Estimated by a model fitted to DFT

[ML-predicted HSE06] wurtzite GaN, Sb on Ga's site next to Ta on Ga's site (remark: shallow levels aren't counted): transition level above valence band (+2/+1) = 3.04 eV
[ML-estimated HSE06] InGaZnO4 (P2/m), nearest-neighbor pair of a H interstitial and Be on the Zn site, an ordered alloy: energy lowering upon pairing, Be_Zn(0) + H_i(+1) → Be_Zn–H_i(+1) = 0.36 eV
[surrogate HSE06] monoclinic HfO2, interstitial Fe directly beside the H_i defect: energy gain upon Fe_i(+1) + H_i(-1) → Fe_i–H_i(0) = 0.89 eV
[ML-estimated HSE06] rock-salt MgO, complex of Ca on the Mg site and Mn in place of one Mg atom: binding energy evaluated at the conduction band's bottom = 0.16 eV
[ML-predicted r2SCAN] YF3 (Pnma), Sn(i) carrying total charge +4, orthorhombic: hopping barrier for long-range diffusion = 2.19 eV
[surrogate HSE06] zircon-type HfSiO4, La at a site normally held by Hf immediately neighbouring an extra H atom between lattice sites (remark: shallow levels aren't counted): transition level above valence band (0/-2) = 5.05 eV
[ML-HSE06] alpha-SnO (P4/nmm), first-neighbour pair formed by substitutional P on the O site and one W atom in place of a host Sn atom: binding energy when E_F lies at the valence band's top = 0.9 eV
[ML-HSE06] quartz-type GeO2, V_O defect directly beside a single Ge atom replacing O (remark: shallow levels aren't counted): ε(+1/0) above the valence band maximum = 2.65 eV
[ML-estimated r2SCAN] ZnSe, As interstitial carrying total charge +1, zinc-blende: long-range migration barrier = 0.6 eV
[ML-predicted HSE06] Hf0.5Zr0.5O2 in hafnia's polar orthorhombic form, with Hf and Zr in alternate (001) planes, Mn_i [+3]: migration barrier = 2.47 eV
[ML-predicted HSE06] bixbyite Y2O3, As on Y's site next to Li on Y's site: energy gain upon As_Y(+2) + Li_Y(0) → As_Y–Li_Y(+2) = 1.14 eV
[ML-predicted HSE06] bixbyite Sc2O3, Ti substituting for Sc adjacent to an empty O lattice site: binding energy for all-neutral constituents = 0.28 eV